Machine-learning estimates, not calculations

K(100) [Im-3m]/NdS2(100) [P2_1/c] by ML-estimated r²SCAN+rVV10 (remark: this method failed a lab check: work of separation) → work of separation per unit area 0.67 J/m2
Ti9Se2(100) [Pbam]/NbAs(103) [I4_1md] by ML-estimated r²SCAN+rVV10 → work of separation per unit area 3.84 J/m2
YPt3(110) [Pm-3m]/Nb3Al2C(110) [P4_132] by ML-estimated r²SCAN+rVV10 → work of separation per unit area 5.32 J/m2
NbAs(001) [I4_1md]/Th3N4(0001) [R-3m] by ML-estimated r²SCAN+rVV10 (remark: this method failed a lab check: work of separation) → work of separation per unit area 3.22 J/m2
TaS3(10-2) [P2_1/m]/SnO2(110) [P4_2/mnm] by ML-estimated r²SCAN+rVV10 (remark: this method failed a lab check: work of separation) → work of separation per unit area 0.51 J/m2
Nb3Sn(111) [Pm-3n]/Sb2Te3(0001) [R-3m] by ML-estimated r²SCAN+rVV10 (remark: this method failed a lab check: work of separation) → work of separation per unit area 2.38 J/m2
Pd7Se2(001) [P2_1/c]/MgGeP2(100) [I-42d] by ML-estimated r²SCAN+rVV10 (remark: this method failed a lab check: work of separation) → work of separation per unit area 2.41 J/m2
CuAu(101)/BN(110) (zinc blende type) by ML-estimated r²SCAN+rVV10 (remark: this method failed its lab check) → interface separation energy 1.01 J/m2